Learned estimates of DFT results for known or invented materials

Hf2Al3Ge3 (space group Pmmn, no. 59) / ML-DFT (r2SCAN) / rigidity modulus 63 GPa
Bi3Te16Pt10 (space group P31c, no. 159) / ML-r²SCAN+rVV10 / rigidity modulus 25.5 GPa